Every entry in this file is a machine-learned estimate of what the listed functional would return, not a calculated or measured result. Some random noise has been added.

Our estimated HSE06 estimate of the pair binding energy for an extra zirconium atom on the monolayer and an adsorbed chlorine atom side by side in MoS2 monolayer (remark: all defects neutral) is 4.0 eV.
The estimated HSE06 number for the binding energy of the complex (positive = bound) for neutral pair from neutral constituents of Cd on Ga's site next to S on N's site in wurtzite GaN (P63mc) is about 3.4 eV.
The complex binding energy (sum of the two neutral formation energies minus that of the neutral pair) that estimated HSE06 assigns to one lanthanum atom in place of a host Te atom next to an adsorbed carbon atom in MoTe2 monolayer is about 2.0 eV.
The estimated HSE06 result for the pairing energy (> 0 is attractive) for neutral defects of a substitutional lithium impurity at the magnesium site adjacent to a substitutional zirconium impurity at the magnesium site in magnesium monoxide is 5.9 eV.
Note on an In-on-W substitution complexed with an interstitial Sc atom in 2H-WSe2: binding energy (positive if they attract) (between neutral defects) with estimated HSE06 is 1.9 eV.
If you need the binding energy (positive if they attract) (between neutral defects) for the Ni_{Ce}–Mo_{Ce} complex in ceria (CeO2) (Fm-3m, No. 225), estimated HSE06 gives about 1.1 eV.
At the estimated HSE06 level, the binding energy of the complex for neutral pair from neutral constituents (positive if bound) for P at the B position complexed with Co at the B position (P_B–Co_B) in cubic BAs is 0.9 eV.
In the case of Sb on S's site next to interstitial S in 2H-WS2 (P63/mmc), the binding energy (positive if they attract) (between neutral defects) from estimated HSE06 is 0.06 eV.
The estimated HSE06 value of the binding energy (energy released on pairing) for neutral defects for the niobium-indium pair (Nb_N–In_N) in Si2N2O (Cmc21) is 0.39 eV.
For the vacancy–W complex (Vac(O)–W(Al)) in θ-Al₂O₃ (C2/m), the binding energy Eb (neutral defects, positive = bound) expected from estimated HSE06 is 1.2 eV.
Estimated HSE06 binding energy Eb (neutral defects, positive = bound) for a substitutional Ca impurity at the W site complexed with an interstitial Cu atom (Ca_W–Cu_i) in 2H-tungsten diselenide (P63/mmc): 1.75 eV.
For the binding energy (neutral defects, positive if bound) of a substitutional yttrium impurity at the gallium site neighboring platinum at an interstitial site in wurtzite GaN, estimated HSE06 yields 0.71 eV.
Within estimated HSE06, the binding energy (positive if they attract) (between neutral defects) for Be on In's site next to S on As's site in CuAu-I ordered InGaAs2 (P-4m2, an ordered alloy) comes to 0.56 eV.
Applied to a Si–Cl defect pair (Si_Zn–Cl_i) in zinc-blende ZnS, estimated HSE06 gives the binding energy (positive if they attract) (between neutral defects) as about 3.87 eV.
The entry for one scandium atom adsorbed on the sheet in the first coordination shell of a single silver adatom in WSe2 monolayer records the estimated HSE06 pair binding strength (energy by which the neutral pair lies below its separate neutral constituents) as 2.23 eV.
Within the estimated HSE06 approximation, the pair binding energy (neutral pair from neutral constituents, energy cost of separating the pair) for Sb on Ga's site next to Sb on In's site in InGaZnO4 (P2/m, an ordered alloy) takes the value -0.4 eV.
